Learned estimates of DFT results (not first-principles results).

When SrMo4Rh8 [No. 139] is calculated with ML-DFT-r2SCAN, the stiffness matrix element C66 is 84.7 GPa.